Compound	Symmetry	Theory	Plasmonic quality −ε1/ε2 at 633 nm
Au5Ag4Fe	P4/mmm	ML-r2SCAN	1.86
Pd5Ag5In2Lu4	P4/mbm	ML-r2SCAN	0.61
CoZn3Sr2	Cm	ML-r2SCAN	0.35
Ga7Cu5Mg	Imm2	ML-r2SCAN	0.74
Cu2Au5Y3	P4/mbm	ML-r2SCAN	0.67
BiInPt4La2	P-3m1	ML-r2SCAN	0.21
Na7Th7TlSi14Mo7	Fdd2	ML-r2SCAN	0.00
In4Cu10Sn6Ge4Sb6Pt5	C2/m	ML-r2SCAN	0.32